Estimated by a model fitted to DFT

{"compound": "monoclinic ZrO2", "space_group": "P21/c", "system": "Ba at a site normally held by Zr and a single Te atom replacing O side by side", "method": "surrogate HSE06", "remark": "shallow levels aren't counted", "+4/+2 level, VBM-referenced [eV]": 1.32}